Estimates, from a fitted model

Columns: ML-estimated elastic constant C33 [GPa]; ML-estimated energy of formation [eV/atom]; ML-estimated indentation hardness [HV]
Na18NbSn8 intermetallic, 40.0, -0.22, 130
magnesium chromium oxide (MgCrO2), 298, -2.5, 800